{"formula": "a-Al₀.₉Hf₀.₀₅Si₀.₀₅OxNy (N/(N+O) = 0.5)", "xc": "ML-r2SCAN+rVV10", "remark": "a learned potential made the glass", "E_form [eV per atom]": -2.2}
{"formula": "a-Y₂O₃-GeO₂-WO₃-Ga₂O₃ (31.5 mol% Y₂O₃, 28 mol% WO₃ and 8.4 mol% Ga₂O₃, balance GeO₂)", "xc": "ML-r2SCAN+rVV10", "remark": "a learned potential made the glass", "E_form [eV per atom]": -2.8}
{"formula": "Sn2S3", "sg": "Pnma", "case": "interstitial Br, in the growth that favours it most", "xc": "ML-r2SCAN+rVV10 with HSE06 band edges", "remark": "further charges may be stable", "defect formation energy at mid-gap [eV]": 2.0}
{"formula": "VCsOF₃", "sg": "Pbam, orthorhombic", "xc": "ML-r2SCAN+U and HSE06", "static dielectric constant κ": 6.5}
{"formula": "AlLaN₂", "sg": "I4̄2d, tetragonal", "xc": "ML-r2SCAN", "electron band mass [m_e]": 1.2}
{"formula": "La7MnIn7ClO24", "sg": "P63cm", "xc": "ML-r2SCAN", "static dielectric constant κ": 20}
{"formula": "MgTiO₃(0001) (ilmenite structure) with an Os(0001) overlayer", "xc": "ML-r2SCAN+rVV10", "remark": "this method failed a lab check", "work of separation [J m⁻²]": 0.9}
{"formula": "fcc Al(111)/X₁-Y₂SiO₅(100) stack", "xc": "ML-r2SCAN+rVV10", "remark": "this method failed a lab check", "work of separation [J m⁻²]": 0.9}
{"formula": "silicon (Si)", "sg": "Fd3̄m, cubic", "case": "antimony at a substitutional site, growth conditions most conducive to defect formation", "xc": "ML-r2SCAN with HSE06 band edges", "remark": "further charges may be stable", "defect formation energy at mid-gap [eV]": 0.7}
{"formula": "cubic C(100)/hexagonal MoTe₂(0001) junction, coincidence cell 2", "xc": "ML-r2SCAN+rVV10 with HSE06 band edges", "hole barrier from C into MoTe₂ [eV]": -1.0}
{"formula": "SrRb₄I₆", "sg": "R3̄c, rhombohedral", "xc": "ML-HSE06", "estimated energy gap [eV]": 4.8}
{"formula": "aluminum (Al)", "case": "isolated Co solute atom", "xc": "ML-r2SCAN", "heat of solution ΔH_sol from the pure element [eV]": -0.7}
{"formula": "Fm-3m CsH(100) on P21/c As2Se3(010)", "xc": "ML-r2SCAN+rVV10", "remark": "this method failed a lab check", "work of separation [J m⁻²]": 0.3}
{"formula": "RhNb on amorphous Al2O3", "xc": "ML-r2SCAN", "remark": "a learned potential made the glass; this method failed a lab check", "effective work function [eV]": 4.1}
{"formula": "trigonal SiO₂(011̄1)/cubic LiCl(100) junction", "xc": "ML-r2SCAN+rVV10 with HSE06 band edges", "hole barrier from SiO₂ into LiCl [eV]": -1.2}
{"formula": "Zn₂PtIr", "sg": "P4/mmm, tetragonal", "xc": "ML-r2SCAN", "ω_p [eV]": 6.4}